Neural-network predictions.

Crystal & Symmetry & System & Method & Remark & Result \\
\hline
Zr$_2$TiO$_6$ & P2$_1$2$_1$2$_1$, no. 19 & - & ML-r²SCAN0 & - & estimated band-gap energy 6.14 eV \\
Zn4P6N12Se & I-43m & N and Se on each other's sites, charge: 0 & ML-r²SCAN & - & energy required to interchange two atoms on nearby lattice sites 5.39 eV \\
Rh(111)/KNdS$_2$(10$\bar{1}$4) & - & - & ML-r²SCAN+rVV10 with HSE06 band edges & this method failed a lab check; 4f levels left out & n-SBH 0.89 eV \\
LaPdBeGe2 & P4/nmm & - & ML-r²SCAN+rVV10 & - & bulk modulus B 105 GPa \\
junction between InAs and Ga$_{0.8125}$In$_{0.1875}$Sb, coherently strained to (110)-oriented Ge & - & - & ML-HSE06 + SOC & this method failed a lab check & VBO (InAs relative to In$_{0.1875}$Ga$_{0.8125}$Sb) -0.81 eV \\
Cu$_3$TaS$_4$(110) grown on Sc$_2$Se$_3$(001) & - & - & ML-r²SCAN+rVV10 with HSE06 band edges & - & VBO (Cu$_3$TaS$_4$ relative to Sc$_2$Se$_3$) -0.39 eV \\
LaRhAl$_4$Si$_2$ & I4mm, no. 107 & - & ML-r²SCAN & - & plasma frequency ω$_p$ 3.41 eV \\
Ti3Pt5 on AlP(001) & - & - & ML-r²SCAN & - & interfacial energy γ 0.90 J m-2 \\
CaHBr(001) grown on Ca$_3$VN$_3$(100) & - & - & ML-r²SCAN+rVV10 with HSE06 band edges & - & VBO (CaHBr relative to Ca$_3$VN$_3$) -4.02 eV \\
MgIn7 & P-6m2 & - & ML-r²SCAN & - & formation energy 0.00 eV/atom \\
YPa3Os6W7 & P4/mmm & - & ML-r²SCAN & - & ρ(300 K) 45.3 μΩ cm \\
RuAl(110) deposited on RuSi(110) (caesium chloride type) & - & - & ML-r²SCAN+rVV10 & this method failed a lab check & work of separation W$_{sep}$ 4.24 J m-2 \\
Rb2GdScO4 & Pnnm & (110) surface & ML-r²SCAN & - & surface formation energy 0.64 J m-2 \\
Ca$_4$TiAs$_4$ & P$\bar{4}$3n, no. 218 & - & ML-r²SCAN+rVV10 & - & average electron effective mass 2.62 m₀ \\
Sc$_3$Co$_4$Ge$_6$ & P$\bar{3}$m1, no. 164 & - & ML-r²SCAN & - & plasma frequency ω$_p$ 2.81 eV \\
amorphous Si$_{26}$Sb$_{74}$ & - & - & ML-r²SCAN+rVV10 & a learned potential made the glass & Young's modulus of elasticity 37.7 GPa \\
Mo$_3$Ga(100)/BaSnO$_3$(110) & - & - & ML-r²SCAN+rVV10 with HSE06 band edges & this method failed a lab check & n-SBH -0.55 eV \\
Zr$_{15}$WN$_{16}$ & P$\bar{6}$m2, no. 187 & - & ML-r²SCAN, quasi-harmonic to first order & - & r²SCAN orientation-averaged coefficient of linear thermal expansion at 300 K 6.6 ppm/°C \\
Be$_4$GeSe & P4/mmm, no. 123 & - & ML-r²SCAN & - & shear modulus G 41.6 GPa \\
Pd$_2$As/Ga$_2$AsP(110) Schottky contact & - & - & ML-r²SCAN with HSE06 band edges & this method failed a lab check & n-SBH 1.19 eV \\
amorphous 53.6HfO$_2$·27.4TiO$_2$·10.7Al$_2$O$_3$·8.3La$_2$O$_3$ & - & - & ML-r²SCAN+rVV10 & a learned potential made the glass & volumetric mass density 6.84 g/cm^3 \\
Te & Fm$\bar{3}$m, no. 225 & dilute-limit Ga incorporation & ML-r²SCAN & - & heat of solution with respect to the pure elemental solute -0.42 eV \\
La$_2$NiCu & Pmc2$_1$, no. 26 & neutral vacant Cu site (VCu), copper-rich environment & ML-r²SCAN & - & formation energy E$_f$ 0.52 eV \\
In0.0625Al0.9375As0.25Sb0.75/In0.875Ga0.125As on InP(110) & - & - & ML-HSE06 + SOC & this method failed a lab check & CBO (In$_{0.875}$Ga$_{0.125}$As relative to In$_{0.0625}$Al$_{0.9375}$As$_{0.25}$Sb$_{0.75}$) -0.84 eV \\